## Th3Tl2Ru3C2 [Pm-3m, #221]
ML-r²SCAN results
enthalpy of formation: -0.3 eV/atom